Properties predicted by machine learning for materials that may not exist.

[ML-DFT-r2SCAN] Cu2ZnSnP7 (#2): mean lattice thermal conductivity with one isotope of each element at 300 K by the Boltzmann equation in r2SCAN = 2.93 W/(m K)
[ML-DFT-r2SCAN] Ba2Ag2SeSF2 (#99): electronic permittivity by r2SCAN = 4.93